About these data: all values are estimated by a machine-learned model of the named method and are neither calculated nor measured. Some random noise has been added.

The ML-r2SCAN result for the energy of segregation (dopant at the optimal interface site minus dopant in the semiconductor) of the Ti5Si3 (Mn5Si3 type)/Ge(110) heterointerface hosting one nitrogen atom in place of a host Ge atom (remark: an idealized interface) is -4.1 eV.
For a single sodium interstitial at an interface site in the BaSi6 (relaxed from COD 8103027)/Si(100) stack (remark: an idealized interface), we find the ML-r2SCAN segregation energy (final minus initial energy as the dopant leaves the semiconductor interior for the best interface site) to be about -2.4 eV.
Density functional theory with ML-r2SCAN puts the interface segregation energy for the Yb/Si(111) heterointerface hosting an interstitial molybdenum atom (remark: an idealized interface) at about -1.9 eV.
ML-r2SCAN | one copper atom in an interstitial position at the plane of contact between Ni3Sn4 and Si(111) (remark: an idealized interface) | segregation energy (dopant energy at the best interface site minus that inside the semiconductor) | -1.6 eV
Our ML-r2SCAN estimate of the segregation energy (final minus initial energy as the dopant leaves the semiconductor interior for the best interface site) for magnesium substituting for Si at the buried interface of TaNi2Ga-covered Si(110) (remark: an idealized interface) is -3.1 eV.
The dopant segregation energy that ML-r2SCAN assigns to an extra nitrogen atom between lattice sites at the junction of Hf5Si3 and SiGe(110) (remark: an idealized interface) is about -2.16 eV.
